A fitted model's guesses for real and hypothetical materials:

With ML-r2SCAN+rVV10, we obtain for Pd (001) in contact with rutile-type MgF$_2$ (110) an interfacial separation of 2.10 Å.